crystal & theory & remark & result \\
\hline
Fm-3m Mg2Si(111) on Pnnm OsSb2(010) & ML-r²SCAN+rVV10 with HSE06 band edges & - & valence band offset ΔE_v (positive if lower in OsSb2) 0.52 eV \\
F-43m ScNiBi(110) on Fd-3m Si(100) & ML-r²SCAN+rVV10 with HSE06 band edges & - & valence band offset ΔE_v (positive if lower in Si) 0.60 eV \\
Nd2O2Se(0001) deposited on Ca4P2O(001), coincidence cell 2 & ML-r²SCAN+rVV10 with HSE06 band edges & 4f levels left out & valence band offset ΔE_v (positive if lower in Ca4P2O) -1.06 eV \\
Ta3N5(110) deposited on trigonal SiO2(10-10) & ML-r²SCAN+rVV10 with HSE06 band edges & - & valence band offset ΔE_v (positive if lower in SiO2) 2.33 eV \\
Ge2Sb2Te5(0001) deposited on FeSe2(010) & ML-r²SCAN+rVV10 with HSE06 band edges & - & valence band offset ΔE_v (positive if lower in FeSe2) 0.46 eV \\
I-42d CuGaS2(110) on P-3m1 Ge2Sb2Te5(0001) & ML-r²SCAN+rVV10 with HSE06 band edges & - & valence band offset ΔE_v (positive if lower in Ge2Sb2Te5) -0.68 eV \\
SrS(100) deposited on Ba3P14(011) & ML-r²SCAN+rVV10 with HSE06 band edges & - & valence band offset ΔE_v (positive if lower in Ba3P14) 0.03 eV \\
MgF2(101) deposited on SrMg2N2(10-11) & ML-r²SCAN+rVV10 with HSE06 band edges & - & valence band offset ΔE_v (positive if lower in SrMg2N2) -6.06 eV \\
cubic ZnS(100) deposited on ZnP2(001) & ML-r²SCAN+rVV10 with HSE06 band edges & - & valence band offset ΔE_v (positive if lower in ZnP2) -0.50 eV \\
BaF2(110) deposited on LaYO3(100) & ML-r²SCAN+rVV10 with HSE06 band edges & - & valence band offset ΔE_v (positive if lower in LaYO3) -3.45 eV \\
R-3m Ba3As2O8(0001) on Pm-3m PbTiO3(110) & ML-r²SCAN+rVV10 with HSE06 band edges & - & valence band offset ΔE_v (positive if lower in PbTiO3) -1.18 eV \\
KBr(100) deposited on HfS2(0001) & ML-r²SCAN+rVV10 with HSE06 band edges & - & valence band offset ΔE_v (positive if lower in HfS2) 0.20 eV \\
monoclinic Al2O3(100) deposited on Ca2AsI(10-14) & ML-r²SCAN+rVV10 with HSE06 band edges & - & valence band offset ΔE_v (positive if lower in Ca2AsI) -3.89 eV \\
Fd-3m ZnAl2O4(110) on P4/nmm LaOBr(001), fit 2 & ML-r²SCAN+rVV10 with HSE06 band edges & - & valence band offset ΔE_v (positive if lower in LaOBr) -0.39 eV \\
AgSbF6(110) deposited on CsBr(110) & ML-r²SCAN+rVV10 with HSE06 band edges & - & valence band offset ΔE_v (positive if lower in CsBr) -1.23 eV \\
cubic ZrO2(111) deposited on Sb2S3(100) & ML-r²SCAN+rVV10 with HSE06 band edges & - & valence band offset ΔE_v (positive if lower in Sb2S3) -1.99 eV \\